All values below are estimates from a machine-learned model of what the named method would give, not calculations or measurements. Some random noise has been added.

The table lists the ML-HSE06 neutral-pair binding energy (positive when the pair is more stable than its separate neutral parts) for a pair of adjacent defects in La2O3 (P-3m1) comprising Ni at an interstitial site and Na on the La sublattice as about 5.30 eV.
System: the first-neighbour pair formed by Fe occupying one Sn site and one H atom in place of a host O atom in litharge-type SnO (remark: all defects neutral); functional: ML-HSE06; pair binding energy: 1.0 eV.
What does ML-HSE06 give for the pair binding strength (energy by which the neutral pair lies below its separate neutral constituents) of Bi at a site normally held by Se and an added Cl atom on top of the layer side by side in monolayer MoSe2? 0.9 eV.
Turning to the nearest-neighbour configuration of a single Fe interstitial and F at a site normally held by P in InP, the ML-HSE06 pair binding energy (neutral charge states, negative if unbound) amounts to about 1.77 eV.
As for interstitial Co with the Sr-on-Zr substitution as its nearest neighbour in ZrO2 (P21/c) (remark: all defects neutral), the binding energy with ML-HSE06 comes out at about 5.2 eV.
Our ML-HSE06 estimate of the defect-defect binding energy for an interstitial Ag atom and a single As atom replacing O side by side in hexagonal La2O3 (remark: all defects neutral) is 3.8 eV.
With the ML-HSE06 functional, the pair binding strength (energy by which the neutral pair lies below its separate neutral constituents) for the 1NN complex of substitutional Te on the O site with the As_O substitutional defect in α-quartz SiO2 works out to 0.9 eV.
For the O vacancy directly beside the In-on-Hf substitution in HfO2 (P21/c), the ML-HSE06 pair binding energy (neutral charge states, negative if unbound) is about 3.98 eV.
In the case of a defect pair in Ga2O3 with Pt occupying one Ga site next to Ca substituting for Ga, the complex binding energy (sum of the two neutral formation energies minus that of the neutral pair) from ML-HSE06 is 0.7 eV.
In this work, the pair stabilization energy (energy saved by combining two neutral defects into a neutral complex) for the 1NN complex of B at a site normally held by W with a single W vacancy in monolayer WS2 at the ML-HSE06 level is 1.2 eV.
The pairwise binding energy that ML-HSE06 assigns to a complex of Si at a site normally held by Ti and the Ru interstitial at nearest-neighbour separation in SrTiO3 (I4/mcm) (remark: all defects neutral) is about 0.4 eV.
In ML-HSE06, the association energy (energy released on pairing, with all species neutral) associated with one Pd atom in place of a host Ti atom with an empty O lattice site as its nearest neighbour in rutile TiO2 is 3.2 eV.
When the nearest-neighbour configuration of a single Zn interstitial and the Cl_i defect in GeO2 (P3121) is treated with ML-HSE06, the binding energy (separated minus paired, all defects neutral) is 4.5 eV.
Turning to Cl substituting for S immediately neighbouring Si at a site normally held by Mo in monolayer MoS2, the ML-HSE06 neutral-state binding energy amounts to 2.48 eV.
